K$_3$AgHgSb$_2$ [Pc] was studied in ML-r2SCAN (remark: without LO-TO splitting), where its highest phonon wavenumber at q = 0 (without LO–TO splitting) equals 198 cm⁻¹.
A dilute Zn solute in tungsten [Im-3m] was studied in ML-r2SCAN, where its enthalpy of dissolution of the solute from its elemental form equals 1.2 eV.
Within ML-r2SCAN, a dilute La solute in Ag [P63/mmc] is found to have an enthalpy of dissolution of the solute from its elemental form of 0.0 eV.
a-As$_{11}$Sb$_{33}$P$_{56}$ (at.%) was studied in ML-r²SCAN+rVV10 (remark: a learned potential made the glass), where its gravimetric density equals 4.4 g/cc.
Within ML-r²SCAN+rVV10 with HSE06 band edges, the orthorhombic SrSnO3 (001)/rhombohedral BaSnF6 (11-20) heterointerface is found to have a barrier height for holes going from the film to the substrate of 3.6 eV.
Within ML-r²SCAN+rVV10, Ba$_{11}$Sb$_4$Te$_5$ [Cc] is found to have a predicted E$_g$ of 1.4 eV.
a-Ga$_{10}$Ge$_{24}$S$_{66}$ (at.%) was studied in ML-r²SCAN+D3 (remark: a learned potential made the glass), where its predicted E$_{gap}$ (excl. tail states) equals 2.2 eV.
TaPd$_2$Cu [Fm-3m] was studied in ML-r2SCAN, where its predicted E$_g$ equals 0.0 eV.